Surrogate-model predictions

hexagonal Nb2AlC(10-10)/body-centered cubic tungsten(100) interface by estimated r²SCAN+rVV10 -> W_sep 3.16 J m⁻²
interface between CuAu(101) and sodium fluoride (110) by estimated r²SCAN+rVV10 (remark: this method failed a lab check: a work of adhesion's change between two substrates) -> W_sep 0.6 J m⁻²
marcasite-type nickel diantimonide (010)/tetragonal Cr5B3(001) interface by estimated r²SCAN+rVV10 -> W_sep 3.33 J m⁻²
hexagonal ZrNi3(10-10)/cubic MgPd(110) interface by estimated r²SCAN+rVV10 -> W_sep 3.17 J m⁻²
interface between tin(100) and corundum-type alumina(01−12) by estimated r²SCAN+rVV10 (remark: this method failed a lab check: a work of adhesion's change between two substrates) -> W_sep 0.52 J m⁻²
cubic Laves phase MgCu2(110)/cubic LaNi2(110) interface by estimated r²SCAN+rVV10 -> W_sep 3.16 J m⁻²
monoclinic Pd5B2(100)/hexagonal titanium(10-11) interface by estimated r²SCAN+rVV10 -> W_sep 4.52 J m⁻²
P4/mmm FePt(001) on Fd-3m LiZn(111) by estimated r²SCAN+rVV10 -> W_sep 3.02 J m⁻²
tetragonal AlInP2(001) [zincblende (100)]/tetragonal Ba3In2O6(001) interface by estimated r²SCAN+rVV10 -> W_sep 0.98 J m⁻²
Fm-3m Pd(111) on Fd-3m SrPd2(110) by estimated r²SCAN+rVV10 -> W_sep 2.85 J m⁻²
B2 TmTl(111)/apatite Ca5P3O12F(0001) interface by estimated r²SCAN+rVV10 (remark: this method failed a lab check: work of separation) -> W_sep 1.35 J m⁻²
cubic SrMg(100)/cubic gallium arsenide (110) interface by estimated r²SCAN+rVV10 (remark: this method failed a lab check: work of separation) -> W_sep 1.42 J m⁻²
cubic scandium arsenide (100)/rock-salt niobium nitride (100) interface by estimated r²SCAN+rVV10 -> W_sep 1.41 J m⁻²
orthorhombic LaRh(001)/orthorhombic RbO(001) interface by estimated r²SCAN+rVV10 (remark: this method failed a lab check: work of separation) -> W_sep 0.32 J m⁻²
orthorhombic Ti6Ge5(011)/fluorite-type PtIn2(111) interface by estimated r²SCAN+rVV10 -> W_sep 2.19 J m⁻²
cubic titanium nitride (100)/fcc copper(110) interface by estimated r²SCAN+rVV10 -> W_sep 1.77 J m⁻²
Pbcn CaB2O4(001) on Fm-3m Rb2SnCl6(110) by estimated r²SCAN+rVV10 -> W_sep 0.24 J m⁻²
cubic V3Sb(110)/cubic carbon(110) interface by estimated r²SCAN+rVV10 (remark: this method failed a lab check: work of separation) -> W_sep 6.02 J m⁻²
tetragonal dimolybdenum nitride (001)/tetragonal platinum(II) sulfide (101) interface by estimated r²SCAN+rVV10 (remark: this method failed a lab check: work of separation) -> W_sep 2.55 J m⁻²
I4/mmm In(110) on R-3m As(0001) by estimated r²SCAN+rVV10 -> W_sep 0.5 J m⁻²
Fm-3m YH2(111) on P63mc GaN(0001)B by estimated r²SCAN+rVV10 (remark: this method failed a lab check: work of separation) -> W_sep 2.33 J m⁻²
tetragonal Ba2Nb5O9(001)/tetragonal InGaAs2(001) [zincblende (100)] interface by estimated r²SCAN+rVV10 (remark: this method failed a lab check: work of separation) -> W_sep 1.27 J m⁻²
fcc copper(111)/rhombohedral KTbS2(10-11) interface by estimated r²SCAN+rVV10 (remark: this method failed a lab check: work of separation) -> W_sep 0.92 J m⁻²
Pm-3n Nb3Sn(110) on P21/m ZrSe3(001) by estimated r²SCAN+rVV10 (remark: this method failed a lab check: work of separation) -> W_sep 2.36 J m⁻²